Surrogate-model predictions for known or invented materials (not simulated directly)

With ML-r2SCAN+rVV10, we obtain for P-3m1 MgI2(01-11) on I4/mmm Ca4P2O(110) (remark: this method failed a lab check) a work of interfacial separation of 0.56 J/m^2.

Calculations on V_{N} migration in trigonal Ti2Ga3N (P-3m1, trigonal) (path: the easiest) with ML-r2SCAN on a learned potential's paths yield an Em of 2.40 eV.

Calculations on rhombohedral Li4CaZn2F10 (R-3, rhombohedral) with ML-DFT (r2SCAN) yield an incompressibility of 64 GPa.

With ML-hybrid DFT (HSE06), we obtain for Ba2SiSe4 (Ama2) an optical permittivity ε_opt of 4.89.

Calculations on non-crystalline yttrium silicon oxynitride (Y0.77Si0.23O0.709N0.604) with ML-r2SCAN+rVV10 (remark: a learned potential made the glass) yield a ΔE_form of -2.71 eV per atom.

With ML-r2SCAN+U, we obtain for orthorhombic Mn3CoTaO7 (Pnma, orthorhombic) an effective mass of holes of 5.7 m0.

With ML-DFT (r2SCAN), we obtain for orthorhombic FeCrRhO4 (Imma, orthorhombic) an effective mass of holes of 2.83 m0.

With ML-r2SCAN+rVV10, we obtain for the MnTiTe3 homobilayer (remark: this method failed a lab check) an interlayer separation energy of 0.337 J/m^2.